Crystal; Theory; Unrelaxed W_sep [J/m²]
monolayer PtSe2 contacted by Zn (10-10); ML-r2SCAN+rVV10; 0.50
monolayer MoS2 contacted by Zr (0001); ML-r2SCAN+rVV10; 3.04
monolayer GaS contacted by Sc (10-10); ML-r2SCAN+rVV10; 6.75
monolayer GaTe contacted by Rh (110); ML-r2SCAN+rVV10; 1.67
monolayer BiOBr on Pt(100); ML-r2SCAN+rVV10; 0.69
monolayer MoSSe (S side down) contacted by Al (100); ML-r2SCAN+rVV10; 0.49
monolayer WSi2N4 contacted by HfSiS; ML-r2SCAN+rVV10; 0.32
monolayer PtTe2 on Pt(100); ML-r2SCAN+rVV10; 2.09